Estimates from a network trained on simulations (not first-principles results)

With ML-r²SCAN+U, we obtain for Zn3Rb4F10 (space group P-1, no. 2) an isochoric specific heat at 298 K of 0.532 J/(g K). Calculations on Al3Ni2La (space group Cmcm, no. 63) with ML-r²SCAN yield an isochoric specific heat at 298 K of 0.401 J/(g K). With ML-r²SCAN, we obtain for Hf7NbN8 (space group Fm-3m) an isochoric specific heat at 298 K of 0.216 J/(g K). With ML-r²SCAN+rVV10, we obtain for Rb6SBr4 (space group P4/mnc) an isochoric specific heat at 298 K of 0.310 J/(g K). Calculations on Ga2Mg2O5 (space group Pbam, no. 55) with ML-r²SCAN yield an isochoric specific heat at 298 K of 0.621 J/(g K). With ML-r²SCAN, we obtain for Sn3ZrO8 (space group P2/m, no. 10) an isochoric specific heat at 298 K of 0.388 J/(g K). With ML-r²SCAN, we obtain for TmVO4 (space group P2/c) an isochoric specific heat at 298 K of 0.389 J/(g K). With ML-r²SCAN+U, we obtain for MnCa2F6 (space group P-3m1, no. 164) an isochoric specific heat at 298 K of 0.785 J/(g K). With ML-r²SCAN+rVV10, we obtain for Ba6NiS5 (space group Fd-3m) an isochoric specific heat at 298 K of 0.273 J/(g K). With ML-r²SCAN+U, we obtain for Zn4Mn2Se3S3 (space group P-1, no. 2) an isochoric specific heat at 298 K of 0.396 J/(g K). Calculations on MnLaO4 (space group I41/amd, no. 141) with ML-r²SCAN+U yield an isochoric specific heat at 298 K of 0.443 J/(g K). Calculations on CdS2H2 (space group P-1, no. 2) with ML-r²SCAN yield an isochoric specific heat at 298 K of 0.502 J/(g K). Calculations on V3O2(BO3) (space group Fmmm) with ML-r²SCAN+U yield an isochoric specific heat at 298 K of 0.633 J/(g K). With ML-r²SCAN, we obtain for SnNiCu2Se2S2 (space group Fmm2, no. 42) an isochoric specific heat at 298 K of 0.354 J/(g K). Calculations on Pd2Hf3N (space group P4132, no. 213) with ML-r²SCAN yield an isochoric specific heat at 298 K of 0.179 J/(g K). Calculations on Sn3Cd3Ge2Te10 (space group Amm2, no. 38) with ML-r²SCAN+rVV10 yield an isochoric specific heat at 298 K of 0.208 J/(g K). With ML-r²SCAN, we obtain for TiTl2Cl5F (space group P21, no. 4) an isochoric specific heat at 298 K of 0.322 J/(g K). Calculations on KTeO8P2 (space group P21/c, no. 14) with ML-r²SCAN+U yield an isochoric specific heat at 298 K of 0.575 J/(g K). Calculations on RbBrO3 (space group R3m, no. 160) with ML-r²SCAN yield an isochoric specific heat at 298 K of 0.466 J/(g K). With ML-r²SCAN, we obtain for Co2TeF4 (space group R-3m) an isochoric specific heat at 298 K of 0.483 J/(g K). Calculations on RuP2 (space group Pmmn, no. 59) with ML-r²SCAN yield an isochoric specific heat at 298 K of 0.381 J/(g K). With ML-r²SCAN+rVV10, we obtain for Tl6OCl4 (space group P4/mnc, no. 128) an isochoric specific heat at 298 K of 0.190 J/(g K). Calculations on BeCuGa2As4 (space group I-4) with ML-r²SCAN+rVV10 yield an isochoric specific heat at 298 K of 0.355 J/(g K). Calculations on LiRb2P (space group P63/mmc, no. 194) with ML-r²SCAN+rVV10 yield an isochoric specific heat at 298 K of 0.444 J/(g K). Calculations on Sn2Se3 (space group Pnma, no. 62) with ML-r²SCAN+rVV10 yield an isochoric specific heat at 298 K of 0.252 J/(g K). Calculations on Cu2GaAlS4 (space group P-1) with ML-r²SCAN yield an isochoric specific heat at 298 K of 0.503 J/(g K). Calculations on Hf4Co4Si7 (space group I4/mmm) with ML-r²SCAN yield an isochoric specific heat at 298 K of 0.287 J/(g K). Calculations on YGe3N5 (space group P212121, no. 19) with ML-r²SCAN yield an isochoric specific heat at 298 K of 0.417 J/(g K). With ML-r²SCAN, we obtain for Ra2ScNbO6 (space group Fm-3m) an isochoric specific heat at 298 K of 0.308 J/(g K). Calculations on BiPrO3 (space group R3c, no. 161) with ML-r²SCAN yield an isochoric specific heat at 298 K of 0.270 J/(g K). Calculations on SmNaS2 (space group R-3m, no. 166) with ML-r²SCAN+rVV10 yield an isochoric specific heat at 298 K of 0.391 J/(g K). With ML-r²SCAN+U, we obtain for HfMgLa2O6 (space group C2/m, no. 12) an isochoric specific heat at 298 K of 0.348 J/(g K).